FePd2O6 in P-31m; ML-r²SCAN, quasi-harmonic to first order; r2SCAN-calculated average linear thermal expansivity at T = 300 K 8.8 10⁻⁶/K
VOSe in P3m1, No. 156; ML-r²SCAN; orientation-averaged linear expansion coefficient α(300 K) 13.4 10⁻⁶/K
MgSi2O5 in Cmme, No. 67; ML-r²SCAN+U; orientation-averaged linear expansion coefficient α(300 K) 2.7 10⁻⁶/K
Ni2HgAu in F222; ML-r²SCAN, quasi-harmonic to first order; r2SCAN-calculated average linear thermal expansivity at T = 300 K 17.6 10⁻⁶/K
Mg3Pd5 in Cmmm, No. 65; ML-r²SCAN; orientation-averaged linear expansion coefficient α(300 K) 14.0 10⁻⁶/K
Cd6GeO8 in Fm-3m, No. 225; ML-r²SCAN; orientation-averaged linear expansion coefficient α(300 K) 10.6 10⁻⁶/K
B2Cu2O5 in R3m, No. 160; ML-r²SCAN, quasi-harmonic to first order; r2SCAN-calculated average linear thermal expansivity at T = 300 K 5.3 10⁻⁶/K
KLi2TlTiO4 in R3m; ML-r²SCAN+rVV10, quasi-harmonic to first order; r2SCAN-calculated average linear thermal expansivity at T = 300 K 17.2 10⁻⁶/K
RaGd2O4 in Pnma; ML-r²SCAN; orientation-averaged linear expansion coefficient α(300 K) 10.1 10⁻⁶/K
Cs2RbFeF6 in Fm-3m; ML-r²SCAN, quasi-harmonic to first order; r2SCAN-calculated average linear thermal expansivity at T = 300 K 27.3 10⁻⁶/K
Ba16InBi11 in P-3m1, No. 164; ML-r²SCAN+rVV10; orientation-averaged linear expansion coefficient α(300 K) 15.5 10⁻⁶/K
V4IrGaC2 in P4_2/nnm, No. 134; ML-r²SCAN, quasi-harmonic to first order; r2SCAN-calculated average linear thermal expansivity at T = 300 K 7.2 10⁻⁶/K
CrB2 in R-3m; ML-r²SCAN; orientation-averaged linear expansion coefficient α(300 K) 5.4 10⁻⁶/K
Pr2B5 in C2/c, No. 15; ML-r²SCAN; orientation-averaged linear expansion coefficient α(300 K) 6.7 10⁻⁶/K
Sb2O(SO3)(SO4) in C2/c, No. 15; ML-r²SCAN+rVV10, quasi-harmonic to first order; r2SCAN-calculated average linear thermal expansivity at T = 300 K 20.6 10⁻⁶/K
O3InN in Pm-3m; ML-r²SCAN, quasi-harmonic to first order; r2SCAN-calculated average linear thermal expansivity at T = 300 K 17.8 10⁻⁶/K
CsZr3Bi5 in P6/mmm, No. 191; ML-r²SCAN, quasi-harmonic to first order; r2SCAN-calculated average linear thermal expansivity at T = 300 K 16.8 10⁻⁶/K
Mn8AlGaCu6 in Imm2, No. 44; ML-r²SCAN, quasi-harmonic to first order; r2SCAN-calculated average linear thermal expansivity at T = 300 K 15.7 10⁻⁶/K
Fe7Ge4 in P-6m2, No. 187; ML-r²SCAN, quasi-harmonic to first order; r2SCAN-calculated average linear thermal expansivity at T = 300 K 15.3 10⁻⁶/K
La2Co8Ni7Pd14Pt in P-4m2, No. 115; ML-r²SCAN; orientation-averaged linear expansion coefficient α(300 K) 12.7 10⁻⁶/K
Zr2Co2In in P4/mbm; ML-r²SCAN; orientation-averaged linear expansion coefficient α(300 K) 9.7 10⁻⁶/K
K3Ag3P2 in P-1, No. 2; ML-r²SCAN+rVV10, quasi-harmonic to first order; r2SCAN-calculated average linear thermal expansivity at T = 300 K 21.8 10⁻⁶/K
Ir2Zn3Sn5 in P4/mmm; ML-r²SCAN, quasi-harmonic to first order; r2SCAN-calculated average linear thermal expansivity at T = 300 K 13.4 10⁻⁶/K
Ho3Cr12Ga2Mo3W15 in P4/mmm, No. 123; ML-r²SCAN; orientation-averaged linear expansion coefficient α(300 K) 6.1 10⁻⁶/K